Estimated by a model fitted to DFT

P63/mmc Ti2GaC(0001) on Pm-3m Na3OCl(100); ML-r²SCAN+rVV10 (remark: this method failed a lab check: work of separation); work of separation 2.8 J/m²
Pt₂Si(112) [I4/mmm] on VB(010) [Cmcm]; ML-r²SCAN+rVV10; work of separation 4 J/m²
Ir₂Si(010) [Pnma] on ZrPtGe(100) [Pnma]; ML-r²SCAN+rVV10; work of separation 4.4 J/m²
Au(111) [Fm3̄m] on PtGe₂(010) [Pnnm]; ML-r²SCAN+rVV10; work of separation 1.9 J/m²
LaYO₃(001) [Pnma] on BaBiO₃(111) [C2/m]; ML-r²SCAN+rVV10; work of separation 1.8 J/m²
B-terminated CuAl2-structured Ta₂B(001) covered by Cu₃Au(111); ML-r²SCAN+rVV10 (remark: this method has passed no lab check, and failed one on pairs that react); work of separation 3.4 J/m²
CoPt(100) [P4/mmm] on YOF(0001) [R3̄m]; ML-r²SCAN+rVV10 (remark: this method failed a lab check: work of separation); work of separation 0.7 J/m²
BiInO₃(100) [Pna2₁] on Cu₃TaSe₄(110) [P4̄3m]; ML-r²SCAN+rVV10; work of separation 0.9 J/m²
Fd-3m Pd13Te3(111) on R-3m TlSbTe2(01-12); ML-r²SCAN+rVV10 (remark: this method failed a lab check: work of separation); work of separation 2.1 J/m²
Pd(001) on Zr-ended CaZrO3(010) (orthorhombic perovskite structure); ML-r²SCAN+rVV10 (remark: this method failed a lab check: a work of adhesion's change between two substrates); work of separation 1.6 J/m²
Ta₅B₆(111) [Cmmm] on NaCl(110) [Fm3̄m]; ML-r²SCAN+rVV10 (remark: this method failed a lab check: work of separation); work of separation 0.7 J/m²
Fd-3m Si(110) on F-43m CdTe(100); ML-r²SCAN+rVV10; work of separation 1.2 J/m²